Estimates for ideal, clean interfaces

Compound & Theory & Remark & Work of separation [J/m²] \\
\hline
TiRe(100) [Pm-3m] on B(01-12) [R-3m] & ML-estimated r2SCAN+rVV10 & this method failed a lab check: work of separation & 5.43 \\
Fe(110) on HfO2(100) (polar orthorhombic hafnia structure) & ML-estimated r2SCAN+rVV10 & this method failed a lab check: a work of adhesion's change between two substrates & 1.76 \\
Cu3Au(111) on top of MoB(110) & ML-estimated r2SCAN+rVV10 & this method has passed no lab check, and failed one on pairs that react & 3.04 \\
Pm-3m TmAu(100) on Pbcn W2C(010) & ML-estimated r2SCAN+rVV10 & - & 3.98 \\
Pb(001) on top of Mo-ended Mo3Si(001) & ML-estimated r2SCAN+rVV10 & this method has passed no lab check, and failed one on pairs that react & 1.98 \\
Ba3P4(110) [Fdd2] on InAs(100) [F-43m] & ML-estimated r2SCAN+rVV10 & - & 0.99 \\
Pnma CoB(210) on Pnma SrNbO3(100) & ML-estimated r2SCAN+rVV10 & - & 2.68 \\
BaMoO4(001) [I41/a] on PbTiO3(100) [P4mm] & ML-estimated r2SCAN+rVV10 & - & 1.22 \\
Ag(100) [Fm-3m] on Ba2PdF6(100) [Cmce] & ML-estimated r2SCAN+rVV10 & this method failed a lab check: work of separation & 0.58 \\
Bi(0001) [R-3m] on V6C5(0001) [P3112] & ML-estimated r2SCAN+rVV10 & - & 1.14 \\
Nb3Pt(110) [Pm-3n] on AlB2(10-11) [P6/mmm] & ML-estimated r2SCAN+rVV10 & - & 4.29 \\
KErS2(10-14) [R-3m] on La2O2Te(103) [I4/mmm] & ML-estimated r2SCAN+rVV10 & - & 1.08 \\
TiC(100) [Fm-3m] on SrMg2As2(10-11) [P-3m1] & ML-estimated r2SCAN+rVV10 & this method failed a lab check: work of separation & 0.7 \\
P63/mmc TaS2(0001) on P6/mmm SrPd5(11-21) & ML-estimated r2SCAN+rVV10 & - & 1.77 \\
InF3(10-14) [R-3c] on Cu2SiS3(010) [Cc] & ML-estimated r2SCAN+rVV10 & - & 1.34 \\
LaCuO2(01-12) [R-3m] on AgIn5Se8(001) [P-42m] & ML-estimated r2SCAN+rVV10 & - & 0.53 \\
SrSn(001) [Cmcm] on YCuS2(100) [Pnma] & ML-estimated r2SCAN+rVV10 & this method failed a lab check: work of separation & 0.67 \\
Ti3Al(20-21) [P63/mmc] on Pa(110) [I4/mmm] & ML-estimated r2SCAN+rVV10 & - & 3.49 \\
V(110) on Ta2C(01−11) (anti-CdI2 structure) & ML-estimated r2SCAN+rVV10 & this method has passed no lab check, and failed one on pairs that react & 4.76 \\
Ga(010) on top of WB(112) & ML-estimated r2SCAN+rVV10 & this method has passed no lab check, and failed one on pairs that react & 2.5 \\
PtSi(011) [Pnma] on MoSe2(0001) [P63/mmc] & ML-estimated r2SCAN+rVV10 & this method failed a lab check: work of separation & 0.65 \\
W(110) on MoC(10−11) (tungsten carbide structure) & ML-estimated r2SCAN+rVV10 & this method has passed no lab check, and failed one on pairs that react & 4.77 \\
Hf3Ge2(111) [P4/mbm] on LiBr(100) [Fm-3m] & ML-estimated r2SCAN+rVV10 & this method failed a lab check: work of separation & 0.61 \\
P63/mmc Ti3Al(0001) on P6/mmm SrAg5(0001) & ML-estimated r2SCAN+rVV10 & - & 2.84 \\
Zr3AlN(021) [Cmcm] on ZrS2(0001) [P-3m1] & ML-estimated r2SCAN+rVV10 & this method failed a lab check: work of separation & 1.94 \\
AlGaAs2(100) [P-4m2] [zincblende (110)] on CdTe(110) [F-43m] & ML-estimated r2SCAN+rVV10 & - & 0.53 \\
Im-3m Cr(100) on I4/mmm Gd2BiO2(001) & ML-estimated r2SCAN+rVV10 & - & 2.3 \\
P-4m2 InGaP2(100) [zincblende (110)] on P63/mmc AgAlO2(10-10) & ML-estimated r2SCAN+rVV10 & - & 0.82 \\
NdZn(100) [Pm-3m] on MgSiAs2(001) [I-42d] & ML-estimated r2SCAN+rVV10 & this method failed a lab check: work of separation & 2.37 \\
Ti(10-11) [P63/mmc] on CaF2(110) [Fm-3m] & ML-estimated r2SCAN+rVV10 & this method failed a lab check: work of separation & 1.04 \\
Co(0001) [P63/mmc] on Pt2Si(112) [I4/mmm] & ML-estimated r2SCAN+rVV10 & - & 3.82 \\
Ag3PO4(110) [P-43n] on SiC(110) [F-43m] & ML-estimated r2SCAN+rVV10 & - & 2.58 \\